Task: estimate the ML-r2SCAN meta-GGA result for La6TaO12 (R-3, No. 148).
Answer: largest principal plasma frequency 0.67 eV

Task: estimate the ML-r2SCAN meta-GGA result for Cu3MgScSe4 (P-43m, No. 215).
Answer: predicted Eg^dir 1.60 eV